Calculated results with some random noise added

crystal  symmetry  case  method  remark  result
cubic diamond (C)  -  oxygen–vacancy pair (O_C–V_C)  approximate DFT-HSE06  -  (0/-) thermodynamic transition level below the conduction band edge 2.44 eV
wurtzite AlN  P63mc  C on N's site next to Zr on Al's site  approximate DFT-HSE06  at or just beyond a band edge in HSE06  (-/2-) thermodynamic transition level below the conduction band edge 0.43 eV
α-quartz SiO2  -  hafnium–sulfur complex (Hf_Si–S_O)  approximate DFT-HSE06  some electrons of Hf_Si–S_O(-2) may be the host's own; the host may rearrange around Hf_Si–S_O(-2)  (0/2-) thermodynamic transition level below the conduction band edge 0.91 eV
alpha-Al2O3  R-3c  N on O's site next to Zn on Al's site  approximate DFT-HSE06  -  (-/2-) thermodynamic transition level below the conduction band edge 4.12 eV
Hf1 O2  No. 29  hafnium–oxygen divacancy (V_Hf–V_O)  approximate DFT-HSE06  v_Hf–v_O(-4) may not be converged; v_Hf–v_O(-6) may not be converged  (4-/6-) thermodynamic transition level below the conduction band edge 0.71 eV
rutile SnO2  P42/mnm  F on O's site next to N on O's site  approximate DFT-HSE06  F_O–N_O(+6) can rearrange into a lower defect; F_O–N_O(+6) may not be converged; F_O–N_O(+5) may not be converged; the host may rearrange around F_O–N_O(+5); the host may rearrange around F_O–N_O(+6)  (6+/5+) thermodynamic transition level below the conduction band edge 2.8 eV
A-La2O3  -  nitrogen substituting for oxygen (N_O)  approximate DFT-HSE06  the host may rearrange around N_O(+7); N_O(+7) may not be converged; the host may rearrange around N_O(+5); N_O(+5) may not be converged  (7+/5+) thermodynamic transition level below the conduction band edge 4.9 eV
rutile GeO2  No. 136  aluminum–gallium complex (Al_Ge–Ga_Ge)  approximate DFT-HSE06  -  (-/2-) thermodynamic transition level below the conduction band edge 2.09 eV